Estimated by a model fitted to DFT

## 2H-WSe₂ (P6₃/mmc), Al_W–Mo_W pair
ML-predicted HSE06 results
binding energy (positive if they attract) (Al_W(0) + Mo_W(0) → Al_W–Mo_W(0)): -0.03 eV

## Si, substitutional Se complexed with interstitial vanadium
surrogate HSE06 results
binding energy (positive if they attract) (between neutral defects): 1.23 eV